ML-HSE06+SOC predicts that the GaSb/Al0.6875Ga0.3125As0.3125Sb0.6875 heterojunction (substrate: GaSb(001)) (remark: this method failed a lab check) has a ΔE_c (Al0.6875Ga0.3125As0.3125Sb0.6875 relative to GaSb) of 0.29 eV.
ML-hybrid DFT (HSE06) gives K2PdCl4 (potassium palladium chloride) (space group P4/mmm) a high-frequency dielectric constant of 2.65.